ML-r²SCAN gives the Sr-Y-Zn compound SrY2Zn (space group P4/mmm) an absorption of a small sphere in water (400 to 700 nm) of 30.0 μm²/μm³.
ML-r2SCAN+rVV10 gives La4BiAs3 (space group Pmmm) an absorption of a small sphere in water (400 to 700 nm) of 10.3 μm²/μm³.
ML-r²SCAN gives NbRh3Sn2 (space group Imma) an absorption of a small sphere in water (400 to 700 nm) of 11.5 μm²/μm³.
ML-r²SCAN predicts that UTi2Ir2 (space group I4/mmm) has an absorption of a small sphere in water (400 to 700 nm) of 12.9 μm²/μm³.
ML-r²SCAN gives the Sr-Ni-Pd compound Sr4NiPd3 (space group Pmm2) an absorption of a small sphere in water (400 to 700 nm) of 23.0 μm²/μm³.
ML-r2SCAN+rVV10 gives Y4As3S (space group R3m) an absorption of a small sphere in water (400 to 700 nm) of 9.1 μm²/μm³.
ML-r²SCAN predicts that SrHfAs2 (space group R-3m) has an absorption of a small sphere in water (400 to 700 nm) of 16.2 μm²/μm³.
ML-r2SCAN+U gives bismuth cobalt rhodium oxide (BiCoRhO6) (space group P312) an absorption of a small sphere in water (400 to 700 nm) of 14.1 μm²/μm³.